LiTa2B6 (20-21) surface in P6/mmm
functional: ML-r2SCAN
WF: 4.37 eV

TaMn10Fe4S18 (011) surface in Pmn2_1
functional: ML-PBEsol
WF: 5.25 eV

La2PdPt4Sn3 (001) surface in P-4m2
functional: ML-r2SCAN
WF: 3.49 eV

Ba3Ir in Pnma, (010) surface
functional: ML-r2SCAN
WF: 2.24 eV

Ta3MnFe8 (11-20) surface in P3m1
functional: ML-r2SCAN
WF: 4.21 eV

CrGe2 in C2/m, (111) surface
functional: ML-PBEsol
WF: 4.47 eV

TaAu3Be2 (110) surface in P4/mmm
functional: ML-r2SCAN
WF: 4.91 eV

Th9Pa3Mn2Al6Ge16 (103) surface in P4mm
functional: ML-r2SCAN
WF: 3.76 eV

Ti6GaGe (001) surface in C2
functional: ML-r2SCAN
WF: 3.94 eV

Rh2O3 (010) surface in Immm
functional: ML-r2SCAN
WF: 5.53 eV

Cu3GaO3 (001) surface in P1
functional: ML-r2SCAN
WF: 4.91 eV

AgGeSeS2 (10-1) surface in C2/m
functional: ML-r2SCAN+rVV10
WF: 5.57 eV

Sc5Rh3 (10-12) surface in P6_3/mcm
functional: ML-r2SCAN
WF: 3.44 eV

Y3Rh8Cu (10-10) surface in R3m
functional: ML-r2SCAN
WF: 3.79 eV

Ta2Ti3Al10N (102) surface in P4/mmm
functional: ML-r2SCAN
WF: 4.24 eV

Hf3PtCo8 in R3m, (02-21) surface
functional: ML-r2SCAN
WF: 4.20 eV